## Ba$_{5}$Ga$_{5}$H$_{2}$N$_{3}$ [R-3m, #166]
ML-r²SCAN results
plasma frequency: 1.9 eV

## RbBS$_{3}$ [P2$_{1}$/c, #14], P incorporated on the S sublattice, in the growth limit that most favours this defect
ML-r2SCAN with HSE06 band edges results
remark: further charges may be stable
formation energy with Fermi level in mid gap: 1.5 eV